Provenance: each value below was estimated by a machine-learned model emulating the named method, and none was calculated or measured. Some random noise has been added.

The short answer is that the estimated r²SCAN+rVV10 relaxed work of separation (impurity left on the energetically preferred surface) for the rhodium(001)/orthorhombic perovskite-structured lanthanum scandate (100) interface after the addition of Ti at a coverage of 1 ML (remark: this method failed a lab check: a work of adhesion's change between two substrates) is about 2.51 J/m².
Note that the estimated r²SCAN work of adhesion (energy per area to part the interface into relaxed surfaces, leaving the impurity where the energy is lower) for lithium(110) on silicon nitride (0001) (α-silicon nitride type) with 6.7e14 O atoms per square centimetre between them (remark: not checked against measurements) is 2.1 J/m².
Going by estimated r²SCAN, the relaxed work of separation (cost per unit area of detaching the film, with the impurity on the more favourable face) for the nickel(001)/matlockite-structured bismuth oxychloride (001) stack with an amount of H equivalent to 0.54 ML between the layers (remark: not checked against measurements) should be 0.2 J/m².
Estimated r²SCAN+rVV10 predicts the relaxed work of separation for the antimony(0001)/Sr-terminated cubic perovskite-structured strontium molybdate(IV) (001) boundary decorated with a sheet density of 8.0e14 H atoms per cm² (remark: this method has passed no lab check, and failed one on pairs that react) to be about 0.6 J/m².
Estimated r²SCAN+rVV10 | the tin(100)/Ti-terminated Mn5Si3-structured pentatitanium trisilicide (0001) stack with a sheet density of 6.3e14 F atoms per cm² between the layers (remark: this method has passed no lab check, and failed one on pairs that react) | work of separation (relaxed separated slabs minus the joined interface, per unit area, with the impurity on its preferred side) | 1.0 J/m²
